# Approximate values from a learned model for real and hypothetical materials

With ML-r2SCAN meta-GGA, we obtain for the Al$_2$O$_3$–Zn$_3$Bi interface (remark: a learned potential made the glass) a rigid work of separation of 0.51 J/m2. With ML-r2SCAN meta-GGA, we obtain for N$_5$PThY$_2$ (I4/mcm) an electron effective mass of 0.88 m_0. Calculations on H$_4$Li$_3$Na (Pmn2$_1$) with ML-HSE06+D3 yield a ΔE$_f$ of -0.33 eV/atom. Calculations on AcKSeTe (R3m) (calculated at 300 K) with ML-r2SCAN meta-GGA yield a phonon thermal conductivity of the isotopically pure crystal of 2.27 W/mK. Calculations on AsIr$_3$Pd(211) surface (Pm$\bar{3}$m) with ML-r2SCAN meta-GGA yield an E$_{surf}$ of 1.35 J/m2. With ML-r2SCAN meta-GGA, we obtain for Ca2BaO3 (P42/mmc) a bulk modulus B of 93 GPa. With ML-r²SCAN+rVV10, we obtain for amorphous O–H (93 at.% O and 7 at.% H, ρ = 3.098 g/cm³) (remark: a learned potential made the glass) a formation energy relative to the pure elements of -0.20 eV/atom. With an ML model of the study of adsorption in HSE06+D4 (starting from r²SCAN's structures), we obtain for Br$_2$K$_4$O$_4$Ti(221) surface (Pbcn) a ΔE$_{ads}$ of H (HSE06-D4) of -0.45 eV. With ML-r2SCAN meta-GGA, we obtain for MgSc$_2$Tl(110) surface (Cmcm) an E$_{surf}$ of 1.06 J/m2. With ML-r²SCAN+rVV10, we obtain for Ge$_4$Te$_5$Ti(100) surface (C2) an ionization potential (IP) of 4.57 eV. Calculations on amorphous titanium silicon oxide (Ti$_{0.79}$Si$_{0.21}$O$_2$) with ML-HSE06 hybrid DFT (remark: a learned potential made the glass) yield a predicted band gap including tail states of 3.97 eV. With ML-r2SCAN meta-GGA, we obtain for Cr4GaC2S (P-6m2) a ΔE$_f$ of -0.21 eV/atom.